Surrogate-model predictions

surrogate r2SCAN predicts that the Hf_N-V_N pair in TiN (rock-salt) has a migration enthalpy of 3.79 eV.
surrogate HSE06 predicts that Hf occupying one Al site directly beside the Be_Al substitutional defect in α-Al2O3 has an energy released by the reaction Be_Al(-1) + Hf_Al(+1) → Be_Al–Hf_Al(0) of 0.83 eV.